This document contains no calculations or measurements, only machine-learned estimates of what each named method would give. Some random noise has been added.

Checked the ML-estimated DFT (r2SCAN) segregation energy (energy change on moving the dopant from inside the semiconductor to its most stable interface site) for interstitial palladium at the interface of Lu3Si5 (AlB2 type with ordered vacancies) on Ge(111) (remark: an idealized interface) and got -3.1 eV.
Question: For a substitutional magnesium atom at the interface of Si(100) with an overlayer of WSi2 (MoSi2 type) (remark: an idealized interface), what is the segregation energy (minimum dopant energy over interface sites minus its energy within the semiconductor) in ML-estimated DFT (r2SCAN)? Answer: about -2.86 eV.
Note that the ML-estimated r2SCAN+rVV10 relaxed separation work for Cr(110) bonded to Zr-terminated Zr2SnC(0001) with 1.3e15 oxygen atoms per square centimetre in between (remark: this method has passed no lab check, and failed one on pairs that react) is about 2.70 J m-2.
ML-estimated hybrid DFT (HSE06) interstitial trapping energy (energy before capture minus energy after, neutral charge states throughout) for the vacancy-centred Se4V cluster in Si-I with one molybdenum atom in an interstitial position attached: -0.1 eV.
Evaluating the work of adhesion (energy per area to part the interface into relaxed surfaces, leaving the impurity where the energy is lower) for Hf-terminated HfB2(0001) covered first with 3.4 atoms/nm² of fluorine and then with Ag(111) (remark: this method has passed no lab check, and failed one on pairs that react) with ML-estimated r2SCAN+rVV10 gives 2.1 J m-2.
The bulk-to-interface transfer energy (dopant energy at the best interface site minus that in the semiconductor) that ML-estimated DFT (r2SCAN) assigns to the Mn_i defect at the interface that SiGe(110) forms with TiAl (remark: an idealized interface) is about -2.5 eV.
We consider an interstitial silver atom trapped by a vacancy decorated with three Sn on adjacent substitutional sites in diamond cubic Si (Fd-3m) (remark: all defects neutral), for which the ML-estimated hybrid DFT (HSE06) interstitial trapping energy is about 2.3 eV.
Our ML-estimated hybrid DFT (HSE06) estimate of the binding energy (positive if they attract) (between neutral defects) for the B-Al pair (B_i–Al_W) in 2H-WSe2 is 2.3 eV.
